These calculated values have been blurred a little, so none is exact

| formula | symmetry | system | method | remark | result |
|---|---|---|---|---|---|
| α-Al2O3 | R-3c | N dopant on an O site paired with a Cu interstitial defect (N_O–Cu_i) | approximate HSE06 | the host may rearrange around N_O–Cu_i(-2) | ε(-2/0) − E_v 7.62 eV |
| monoclinic HfO2 | - | Lu dopant on a Hf site paired with a N dopant on an O site (LuHf–NO) | approximate HSE06 | the host may rearrange around Lu_Hf–N_O(+4); the host may rearrange around Lu_Hf–N_O(+3) | ε(+3/+4) − E_v 0.87 eV |